1. amorphous C39Si40N21 at 2.701 g/cm³: ML-r²SCAN+rVV10 (remark: a learned potential made the glass) Young's modulus 239 GPa